## Al2 In1 Ir3 Sr1 (No. 129)
ML-r2SCAN+rVV10 results
formation energy: -0.7 eV/atom

## melt-quenched amorphous (MgO)0.549(SiO2)0.352(P2O5)0.099
ML-r2SCAN with HSE06's shift results
remark: a learned potential made the glass; this method failed a lab check
estimated E_Tauc: 6.2 eV

## rhombohedral CuRhO2 (01-12) covered by hexagonal Si3N4 (10-10)
ML-r2SCAN+rVV10 results
remark: this method failed a lab check
work of separation: 2.3 J/m2

## GaP/AlGaAs (Al fraction 0.3125) heterojunction (substrate: GaP(001))
ML-HSE06 with spin–orbit coupling results
remark: this method failed a lab check
VBM of GaP relative to Al0.3125Ga0.6875As: -0.5 eV

## Rh (001) on orthorhombic perovskite-type SrSnO3 (001)
ML-r2SCAN+rVV10 results
remark: this method failed a lab check
work of separation: 2.1 J/m2

## Co15CuPt56 (C2/m), (001) surface
an ML model of the study of adsorption in HSE06+D4 (starting from r2SCAN's structures) results
E_ads(H) from HSE06+D4: -0.6 eV

## KTaO3/Ba0.5Sr0.5HfO3 on K0.5Ag0.5TaO3(001)
an ML model of a dielectric-dependent hybrid with spin–orbit coupling results
remark: this method failed a lab check
VBM of KTaO3 relative to Ba0.5Sr0.5HfO3: 0.1 eV

## Mo3 Na2 O20 Rb2 W3 (No. 62)
ML-r²SCAN results
formation energy: -2.3 eV/atom

## (110) Mg31 O32 Ti1 surface (No. 221), from the bulk band edges
ML-HSE06 results
VBM depth below vacuum: 3.0 eV

## eulytite-type Bi4Ge3O12 (100)/fluorite CaF2 (110) heterostructure, lattice match 2
ML-r2SCAN+rVV10 with HSE06 band edges results
VBM of Bi4Ge3O12 relative to CaF2: 2.0 eV

## Cs3 F8 U1 (No. 139)
ML-HSE06 results
estimated VBM–CBM gap: 3.3 eV

## PtS (platinum(II) sulfide) (No. 84), H interstitial
ML-DD-RSH-CAM results
remark: further charges may be stable
(+1/0) CTL above the VBM: 1.2 eV